- TaZr2Hf5N7 in No. 221, (310) face: ML-DFT-r2SCAN vacuum work function 2.9 eV
- RhNi2La in No. 194, (10-12) face: ML-DFT-r2SCAN vacuum work function 3.3 eV
- Ti13Fe2 in No. 2, (001) face: ML-DFT-r2SCAN vacuum work function 3.8 eV
- BeRu7Ti6 in No. 148, (2-1-13) face: ML-DFT-r2SCAN vacuum work function 4.4 eV
- Cs6Au2I2Br in C2/m, (100) surface: ML-r²SCAN+rVV10 vacuum work function 2.1 eV
- Hf4CTe5 in C2/m, (001) surface: ML-DFT-r2SCAN vacuum work function 4.8 eV
- Hf10Ge7 in No. 162, (10-12) face: ML-DFT-r2SCAN vacuum work function 4.0 eV
- MoNb7N12 in No. 6, (210) face: ML-DFT-r2SCAN vacuum work function 4.3 eV
- FeReZr in No. 38, (001) face: ML-DFT-r2SCAN vacuum work function 3.8 eV
- W3S7 in No. 166, (10-14) face: ML-r²SCAN+rVV10 vacuum work function 5.3 eV
- La2MnN3 in C2/c, (130) surface: ML-DFT-r2SCAN vacuum work function 2.6 eV
- Pb2SnAgCuTi4 in No. 115, (102) face: ML-DFT-PBEsol vacuum work function 4.2 eV
- CuLa in No. 63, (001) face: ML-DFT-r2SCAN vacuum work function 2.9 eV
- Sn2Nb in No. 65, (112) face: ML-DFT-r2SCAN vacuum work function 4.2 eV
- Zr5SbSn3 in P63/mcm, (10-10) surface: ML-DFT-PBEsol vacuum work function 4.3 eV
- Ag2MgGeS4 in R-3m, (01-12) surface: ML-r²SCAN+rVV10 vacuum work function 5.6 eV